Estimates, from a fitted model

For each compound: ML-estimated lattice parameter c [ångströms]; ML-estimated volume per atom [Å³/atom]; ML-estimated Debye temperature θ_D [K]; ML-estimated modulus of compression [GPa]; ML-estimated total thermal conductivity [W m⁻¹ K⁻¹]
ZrMo2C2 (P4/m, tetragonal) is 7.1 12.41 525 249 26.7
Ba3Ta2Cd0.8Ni0.2O9 (P-3m1, trigonal) is 7.7 14.18 365 139 2.14
HfSnSe (P-62c, hexagonal) is 8.6 21.2 294 109 13.8
Tm10Al3Ni (P63/mmc) is 8.2 25.5 229 59 3.64
NaAl3Te5 (R32, rhombohedral) is 13.2 31.2 167 22.4 1.12
Cu3BaSi6N6 (P-31m, trigonal) is 9.3 13.09 553 119 5.6
BaCo2O10 (P42/nnm) is 7.5 15.00 264 34.1 2.29
Na1.84Ag0.16La1.86Nb3O10 (I4/mmm, tetragonal) is 20.3 13.47 431 120 4.41
Ca7Mg13Ni4 (P4/m, tetragonal) is 7.2 24.4 330 39.1 41.6
GaTl2 (I4/mcm, tetragonal) is 7.4 25.6 99.1 38.9 26.8
PNi5 (P6/mmm, hexagonal) is 3.86 10.91 419 204 23.1
Gd0.6La1.4Ni7 (P6_3/mmc, hexagonal) is 12.3 14.92 313 127 15.7
Ce4Al2As5 (P-3m1, trigonal) is 8.7 25.4 260 74 1.94
Tb0.01Eu0.99PAu (P6_3/mmc, hexagonal) is 9.3 22.3 227 71 2.27
C2ClO (P43212) is 7.8 16.45 211 8.4 3.52
KRb2AlBr6 (R-3m, rhombohedral) is 15.1 35.1 136 13.1 0.454
BeCu2SnSe4 (I-42m, tetragonal) is 10.9 21.3 274 68 3.18
EuFe1.04Co0.96As2 (I4/mmm) is 10.7 18.07 249 45.2 4.50